{"formula": "Sc₂YCa", "sg": "F4̄3m, No. 216", "xc": "ML-r2SCAN", "plasma frequency [eV]": 2.0}
{"formula": "Al₀.₆Zr₀.₂₇Hf₀.₁₃O₁.₇ glass", "xc": "ML-r2SCAN with HSE06's shift", "remark": "a learned potential made the glass; this method failed a lab check", "estimated Tauc bandgap E_g [eV]": 5.5}